Al0.125Ga0.875P0.625Sb0.375/In0.5Al0.5As0.375P0.625 interface, strained to Al0.75Ga0.25As (001) | ML-HSE06 + spin-orbit coupling (remark: this method failed a lab check) | valence band offset ΔEv (positive if lower in the second layer): 0.70 eV
In0.9375Al0.0625As0.125P0.875/InP0.5As0.5 interface, strained to InP (001) | ML-HSE06 + spin-orbit coupling (remark: this method failed a lab check) | valence band offset ΔEv (positive if lower in the second layer): -0.27 eV